{"formula": "HfZr₆Fe₄IrPt₂", "sg": "P2₁/m", "xc": "ML-r2SCAN meta-GGA", "free-carrier plasma frequency [eV]": 2.58}
{"formula": "BaFePdZn intermetallic", "sg": "F-43m", "xc": "ML-r2SCAN meta-GGA", "modulus of rigidity [GPa]": 15.2}